{"compound": "Pbcm CaNb2O4(010) on Fm-3m Au(111)", "method": "ML-r2SCAN+rVV10", "remark": "this method failed a lab check", "interface separation energy [J m⁻²]": 1.51}